Estimated by a model fitted to DFT

ML-r2SCAN+rVV10 predicts that F-43m ScAuSn(100) on Fm-3m SnF3(100) has an interface separation energy of 0.98 J m⁻².
ML-r2SCAN+rVV10 gives C2/m Sr2Ru3O10(10-1) on I4/mmm BaO2(001) (remark: this method failed a lab check: work of separation) an interface separation energy of 0.66 J m⁻².